Formula & Symmetry & System & Method & Remark & Result \\
\hline
WAg₂S₄ & I4̄2m, #121 & carbon atom occupying a sulfur lattice site (CS) & ML-r²SCAN+rVV10 with HSE06 band edges & further charges may be stable & (0/-) CTL above the VBM 1.22 eV \\
RhScMgO₄(121) & Imma, #74 & - & ML-r²SCAN+U & - & VBM depth below vacuum 4.70 eV \\